# Neural-network predictions for known or invented materials (not calculations)

compound; symmetry; case; method; remark; result
V(110) on Li2O(110) (antifluorite structure); -; -; ML-r2SCAN+rVV10 with HSE06 band edges; -; electron injection barrier 2.40 eV
GaVO4; Cmcm; Mo on V's site; ML-DD-RSH-CAM; further charges may be stable; ε(+1/0) − Ev 4.70 eV